Q: What does ML-r2SCAN+rVV10 give for Gd3 I3 K1 N1 O2 (C2/m)?
A: The predicted energy band gap is 2.40 eV.

Q: What does ML-r2SCAN+rVV10 give for the tellurium–sodium anti-site defect pair in sodium ditellurite (Na2Te2O5) (P21/c) (charge: 0)?
A: The site-exchange energy for two neighboring atoms is 2.17 eV.

Task: estimate the ML-r2SCAN result for the iron–tantalum anti-site defect pair in Fe1 Ta3 (Pm-3n) (charge: 0).
Answer: site-exchange energy for two neighboring atoms 0.84 eV

Task: estimate the ML model of the study of adsorption in HSE06 (starting from r2SCAN's structures) result for the (010) surface of gallium molybdate (Ga2Mo3O12) (Pbcn).
Answer: OH adsorption energy (HSE06) 2.24 eV

Q: What does ML-HSE06 give for Ag1 Cu1 F6 Tc1 (P-31c)?
A: The predicted energy band gap is 2.29 eV.

Q: What does ML-r2SCAN give for F6 Na1 Rb2 Sc1 (Cc)?
A: The static ε_r is 7.3.

Q: What does ML-r2SCAN give for amorphous Si28.1Sr10.4O51N10.4 (remark: a learned potential made the glass)?
A: The energy of formation is -2.69 eV/atom.

Q: What does ML-r2SCAN with HSE06 band edges give for Pr on Bi's site in AgBiS2 (R-3m) (in the growth that favours it most) (remark: further charges may be stable)?
A: The ΔH_f (E_F = E_VBM + E_g/2) is 0.27 eV.

Task: estimate the ML-r2SCAN+rVV10 result for SrCa3Se4 (P63/mmc) (at 300 K).
Answer: isotopically pure κ_ph 7.3 W/m-K

Task: estimate the ML-r2SCAN with HSE06 band edges result for CoSn2/c-BN(001) (remark: this method failed a lab check).
Answer: n-type barrier height 3.28 eV

Q: What does ML-r2SCAN give for Al4 Li7 Mn1 (P-1)?
A: The predicted energy band gap is 0.00 eV.

Q: What does ML-r2SCAN give for C6H4O4Pt2·H2O (P-1)?
A: The ion-clamped dielectric constant (r²SCAN) is 3.43.

Q: What does ML-r2SCAN give for Bi1 Cd12 (I4/mmm)?
A: The predicted energy band gap is 0.00 eV.

Q: What does ML-r2SCAN give for largely disordered La3Ir/ZrO2 (remark: a learned potential made the glass; this method failed a lab check)?
A: The effective work function (EWF) is 3.53 eV.

Task: estimate the ML-HSE06 result for a hydrogen interstitial defect (H_i) in Rb2 Se3 (Cmc21) (remark: further charges may be stable).
Answer: trap level E_t − E_v (-/0) 1.15 eV

Q: What does ML-r2SCAN give for the (310) surface of Ta3Zr2Pt (C2/m)?
A: The E_surf is 2.21 J/m2.

Q: What does ML-r2SCAN give for Y2Ni4ZnP3 (P-4m2)?
A: The formation energy is -0.96 eV/atom.

Q: What does ML-r2SCAN+rVV10 with HSE06 band edges give for a cobalt substitutional on copper (Co_Cu) in Cu2 Si1 Te4 Zn1 (I-42m) (in the growth that favours it most) (remark: further charges may be stable)?
A: The ΔH_f (E_F = E_VBM + E_g/2) is 1.00 eV.

Q: What does ML-r2SCAN+rVV10 with HSE06 band edges give for Zr on Sc's site in BaScAgTe3 (Cmcm) (in the growth that favours it most) (remark: further charges may be stable)?
A: The ΔH_f (E_F = E_VBM + E_g/2) is 0.45 eV.

Q: What does ML-r2SCAN give for Hf2Ni/InP(100)?
A: The interfacial energy γ is -0.59 J/m2.

Task: estimate the ML-HSE06 + spin-orbit coupling result for the Ga0.5In0.5P/AlAs heterojunction on In0.25Ga0.75As(110) (remark: this method failed a lab check).
Answer: CBO (second layer − the first layer) 0.23 eV

Task: estimate the ML-HSE06 result for Mn on Li's site in KLiAl2O4 (P-1) (remark: further charges may be stable).
Answer: trap level E_t − E_v (0/+) 4.85 eV

Q: What does ML-r2SCAN give for MgMnAlSi2 (Pnma)?
A: The shear modulus μ is 57 GPa.

Q: What does ML-r2SCAN give for Li1 N1 Pd2 Zr3 (P4/mmm)?
A: The bulk resistivity at room temperature is 53 μΩ·cm.